# Learned estimates of DFT results (not first-principles results)

double perovskite Ca3WO6(10-1)/chalcopyrite CuBS2(110) stack
functional: ML-r2SCAN+rVV10
remark: this method failed a lab check
work of separation (WoS): 1.2 J/m²

trigonal SrSb2O6(11-20)/trigonal MgBe2N2(0001) stack, coincidence cell 2
functional: ML-r2SCAN+rVV10
remark: this method failed a lab check
work of separation (WoS): 1.4 J/m²

tetragonal HfO2(001)/cubic Rb2O(100) stack, coincidence cell 2
functional: ML-r2SCAN+rVV10
remark: this method failed a lab check
work of separation (WoS): 0.3 J/m²

cubic MgSe(100)/cubic BP(111)A stack, coincidence cell 2
functional: ML-r2SCAN+rVV10
remark: this method failed a lab check
work of separation (WoS): 1.1 J/m²